Rough figures, taken from calculations and perturbed at random

3C-silicon carbide [#216], Al–Al defect pair (Al_Si–Al_Si) by approximate HSE -> binding energy (positive = bound) for Fermi level at the conduction band minimum -0.28 eV